Estimated by a model fitted to DFT

Compound & Method & Remark & Result \\
\hline
TaN(112̄0) [P6̄2m]/orthorhombic Al₄CO₄(010) interface & surrogate r2SCAN+rVV10 & this method failed a lab check: work of separation & work of interfacial separation 1.3 J/m² \\
orthorhombic Ti₆Ge₅(110)/rhombohedral Sr₂NI(101̄4) interface & surrogate r2SCAN+rVV10 & this method failed a lab check: work of separation & work of interfacial separation 1.5 J/m² \\
Ag(111)/N-terminated Ti₃AlN(001) (antiperovskite type) interface & surrogate r2SCAN+rVV10 & this method has passed no lab check, and failed one on pairs that react & work of separation (WoS) 2 J/m² \\
orthorhombic Cu₃Sn(100)/cubic PbS(110) interface & surrogate r2SCAN+rVV10 & this method failed a lab check: work of separation & work of interfacial separation 0.8 J/m² \\
orthorhombic Ag₃Sn(001)/cubic PbSe(100) interface & surrogate r2SCAN+rVV10 & this method failed a lab check: work of separation & work of interfacial separation 0.7 J/m² \\
P4/mmm FePt(100) on P-421c Pd4S(100) & surrogate r2SCAN+rVV10 & - & work of interfacial separation 3.4 J/m² \\
Fd-3m SrPd2(111) on 4H SiC(11-20) & surrogate r2SCAN+rVV10 & this method failed a lab check: work of separation & work of interfacial separation 2.4 J/m² \\
cubic YSb(100)/anti-Ruddlesden-Popper Ca₄P₂O(001) interface & surrogate r2SCAN+rVV10 & this method failed a lab check: work of separation & work of interfacial separation 1.3 J/m² \\
P42/mnm TaO2(100) on I4/mcm Ba3SiO5(110) & surrogate r2SCAN+rVV10 & this method failed a lab check: work of separation & work of interfacial separation 1.9 J/m² \\
cubic LuMg(111)/hexagonal BeO(0001)A interface & surrogate r2SCAN+rVV10 & this method failed a lab check: work of separation & work of interfacial separation 2.7 J/m² \\
hexagonal Zn(101̄0)/cubic PbS(111) interface & surrogate r2SCAN+rVV10 & this method failed a lab check: work of separation & work of interfacial separation 0.4 J/m² \\
MAX-phase Ti₂GaN(0001)/monoclinic Ni₃Sn₄(201̄) interface & surrogate r2SCAN+rVV10 & - & work of interfacial separation 3.7 J/m² \\